These calculated values have been blurred a little, so none is exact

monoclinic Ga2O3, In on Ga's site next to Li on Ga's site / approximate HSE06 / E_B (neutral): -0.2 eV
Si in Fd-3m, germanium migration by the interstitial mechanism, diamond-cubic, charge 0 / approximate HSE06 / hopping barrier for long-range diffusion (in all three dimensions): 0.63 eV
alpha-Al2O3 in R-3c, gallium in place of one aluminum atom paired with nitrogen on the oxygen site / approximate HSE06 / ε(+1/0) measured down from the conduction band edge: 7.3 eV
w-AlN, substitutional Y on the Al site with Be on the Al sublattice as its nearest neighbour / approximate HSE06 / fixed-charge binding energy (q = 0): 0.3 eV
β-Si3N4, P on the Si site paired with P replacing a Si atom / approximate HSE06 / stabilization energy of the pair in P_Si(-1) + P_Si(+1) → P_Si–P_Si(0): 1.93 eV
monoclinic ZrO2 in P21/c, La_Zr-Si_Zr pair / approximate HSE06 (remark: the host may rearrange around La_Zr–Si_Zr(+1); the host may rearrange around La_Zr–Si_Zr(+2)) / distance of the +2/+1 level below the conduction band: 5.06 eV
monoclinic HfO2, Ba occupying one Hf site with Ti at a site normally held by Hf as its nearest neighbour / approximate HSE06 / complex binding energy for total charge -2: 1.11 eV
diamond-cubic Ge in Fd-3m, In_Ge-S_Ge pair / approximate HSE06 (remark: a level of In_Ge–S_Ge(-1) may be missing) / energy of the 0/-1 transition below the conduction band bottom: 0.11 eV
hexagonal La2O3 in P-3m1, Sr_La-V_La complex / approximate HSE06 (remark: the host may rearrange around Sr_La–v_La(0); the host may rearrange around v_La(0)) / neutral-state association energy: 1.26 eV
bixbyite In2O3 in Ia-3, F on O's site next to Zn on In's site / approximate HSE06 / binding energy (positive if they attract) (between neutral defects): 2.28 eV
TaN in P-6m2, Sn substituting Ta and migrating via a Ta vacancy, WC-type / approximate r2SCAN / migration enthalpy (at least along [0 0 1]): 4.82 eV
zinc-blende BAs, As_B-Si_B complex / approximate HSE06 / +1/0 level below the conduction band minimum: 0.34 eV